Estimates for ideal, clean interfaces

ML-estimated r²SCAN+rVV10 run on chromium aluminum carbide (10-10) [P6_3/mmc]/gold (110) [Fm-3m] interface finished: interface separation energy = 2.23 J/m2
ML-estimated r²SCAN+rVV10 run on TiRu (110) [Pm-3m]/copper dialuminide (211) [I4/mcm] interface finished: interface separation energy = 3.85 J/m2
ML-estimated r²SCAN+rVV10 run on aluminum fluoride (10-11) [R-3c]/BeO2H2 (001) [P2_12_12_1] interface finished: interface separation energy = 1.11 J/m2
ML-estimated r²SCAN+rVV10 run on P63/mmc Ti3AlC2(0001) on C2/m CuAl(10-1) finished: interface separation energy = 3.65 J/m2
ML-estimated r²SCAN+rVV10 run on P-6m2 MoC(10-11) on Pnma Ni2Ge(100) finished: interface separation energy = 3.92 J/m2
ML-estimated r²SCAN+rVV10 run on erbium antimonide (100) [Fm-3m]/OsAs2 (010) [Pnnm] interface (remark: this method failed a lab check: work of separation) finished: interface separation energy = 1.19 J/m2
ML-estimated r²SCAN+rVV10 run on ScRh3 (100) [Pm-3m]/indium monosulfide (100) [Pnnm] interface (remark: this method failed a lab check: work of separation) finished: interface separation energy = 2.31 J/m2
ML-estimated r²SCAN+rVV10 run on zirconium nitride (100) [Fm-3m]/magnesium bromide (0001) [P-3m1] interface (remark: this method failed a lab check: work of separation) finished: interface separation energy = 0.6 J/m2
ML-estimated r²SCAN+rVV10 run on bismuth (0001) [R-3m]/silicon (111) [Fd-3m] interface (remark: this method failed a lab check: work of separation) finished: interface separation energy = 1.13 J/m2
ML-estimated r²SCAN+rVV10 run on FeNi3 (100) [Pm-3m]/platinum manganese (110) [P4/mmm] interface finished: interface separation energy = 4.3 J/m2
ML-estimated r²SCAN+rVV10 run on tantalum ditelluride (20-1) [C2/m]/Ge4As2Te7 (0001) [R-3m] interface (remark: this method failed a lab check: work of separation) finished: interface separation energy = 0.3 J/m2
ML-estimated r²SCAN+rVV10 run on I-42d AgGaSe2(101) on Fd-3m Ge(111) finished: interface separation energy = 1.13 J/m2
ML-estimated r²SCAN+rVV10 run on I-42d CuGaS2(101) on F-43m ZnSe(110) finished: interface separation energy = 0.64 J/m2
ML-estimated r²SCAN+rVV10 run on cobalt (10-10) [P6_3/mmc]/Co2MnGe (100) [Fm-3m] interface finished: interface separation energy = 4.7 J/m2
ML-estimated r²SCAN+rVV10 run on I4/mmm MoSi2(001) on Fm-3m SrO(100) (remark: this method failed a lab check: work of separation) finished: interface separation energy = 1.02 J/m2
ML-estimated r²SCAN+rVV10 run on Fm-3m LaS(100) on Pmmn Cu3Ge(001) finished: interface separation energy = 1.74 J/m2
ML-estimated r²SCAN+rVV10 run on P63/mmc NbSe2(0001) on P63mc InN(0001)A (remark: this method failed a lab check: work of separation) finished: interface separation energy = 1.29 J/m2
ML-estimated r²SCAN+rVV10 run on Cu6Sn5 (110) [C2/c]/yttrium dihydride (111) [Fm-3m] interface finished: interface separation energy = 1.62 J/m2
ML-estimated r²SCAN+rVV10 run on titanium (10-10) [P6_3/mmc]/neodymium monotelluride (100) [Fm-3m] interface finished: interface separation energy = 2.21 J/m2
ML-estimated r²SCAN+rVV10 run on Cu3Au (100) [Pm-3m]/lutetium (10-10) [P6_3/mmc] interface finished: interface separation energy = 3.44 J/m2
ML-estimated r²SCAN+rVV10 run on tantalum carbide (100) [Fm-3m]/Pm (0001) [P6_3/mmc] interface finished: interface separation energy = 2.53 J/m2
ML-estimated r²SCAN+rVV10 run on Ti2GaC (0001) [P6_3/mmc]/holmium (10-11) [P6_3/mmc] interface finished: interface separation energy = 3.19 J/m2
ML-estimated r²SCAN+rVV10 run on alumina (01-12) [R-3c]/Ag2BaGeS4 (110) [I-42m] interface finished: interface separation energy = 0.72 J/m2
ML-estimated r²SCAN+rVV10 run on magnesium silicide (110) [Fm-3m]/Cu2SiSe3 (010) [Cc] interface finished: interface separation energy = 1.06 J/m2